According to ML-HSE06 with spin–orbit coupling, Ga₀.₅In₀.₅As/Al₀.₆₂₅Ga₀.₃₇₅As₀.₄₃₇₅Sb₀.₅₆₂₅, (001) orientation, at the in-plane lattice constant of In₀.₃₇₅Al₀.₆₂₅As (remark: this method failed a lab check) has a VBO (first layer − the second layer) of -0.24 eV.

According to ML-r2SCAN, a BaSi contact to AlGaN₂(0001) has an interfacial energy γ of 1.08 J m-2.

At the ML-r2SCAN level, the (131) face of Sc₄ZrAl in Cmmm, #65 shows a vacuum work function of 3.72 eV.

According to ML-r2SCAN+rVV10, Au(111) on OsB2(210) (ruthenium diboride structure) (remark: this method failed a lab check) has a W_sep of 2.42 J m-2.

At the ML-r2SCAN level, the (20-1) surface of Ti3CoC4 in C2/m shows a surface energy γ of 1.69 J m-2.

According to ML-r2SCAN, germanium-selenium glass (9 at.% Ge and 91 at.% Se) (remark: a learned potential made the glass) has a dielectric constant κ (static) of 8.0.

At the ML-r2SCAN level, the (001) face of NiWO₄ in I4₁/a, #88 shows an ionization potential of 7.61 eV.

According to ML-HSE06, Si₂₉.₆Al₅.₂O₆₁.₂N₃.₉ glass (remark: a learned potential made the glass) has an estimated electronic gap counting tail states of 5.52 eV.

According to ML-r2SCAN+rVV10, the (001) face of Cs₂Ba₃Bi₄ in Pnma, #62 has an ionization potential of 2.26 eV.

At the ML-r2SCAN+rVV10 level, the (520) surface of Ta3Nb2N in P4132 shows a surface energy γ of 3.04 J m-2.

At the ML-r2SCAN+rVV10 level, a Fd3̄m SrPd₂(111)/P2₁/c Ba₂TiO₄(001) junction (remark: this method failed a lab check) shows a W_sep of 1.15 J m-2.

At the ML-r2SCAN+rVV10 level, C(111) (diamond structure) covered by CoAl(110) (remark: this method failed a lab check) shows a W_sep of 1.77 J m-2.